Estimates for ideal, clean interfaces

P42/mnm MnF2(100) on Pnma Ca2SiO4(110)
functional: ML-r2SCAN+rVV10
ideal work of separation (W_sep): 0.74 J m⁻²

Th2N2Te(103) (I4/mmm) covered by PtGe2(110) (Pnnm)
functional: ML-r2SCAN+rVV10
remark: this method failed a lab check: work of separation
ideal work of separation (W_sep): 1.01 J m⁻²

Sr3Ti2O7(001) (I4/mmm) covered by Ir3Si(101) (I4/mcm)
functional: ML-r2SCAN+rVV10
remark: this method failed a lab check: work of separation
ideal work of separation (W_sep): 1.12 J m⁻²

I-42d AgAlS2(101) on Fm-3m Li2O(111)
functional: ML-r2SCAN+rVV10
ideal work of separation (W_sep): 0.42 J m⁻²